Rough figures, taken from calculations and perturbed at random

| Compound | Symmetry | System | Functional | Pair binding energy for a Fermi level at mid-gap [eV] |
|---|---|---|---|---|
| wurtzite AlN | P63mc | N interstitial with N at an interstitial site as its nearest neighbour | approximate HSE06 | 1.24 |